Output of a DFT surrogate

Ba2PtSn6 (P-3m1) by ML-r²SCAN => minimum unscreened ħω_p over polarizations 3.29 eV
SrZnAl<sub>3</sub> (Pmm2) by ML-r²SCAN => minimum unscreened ħω_p over polarizations 3.04 eV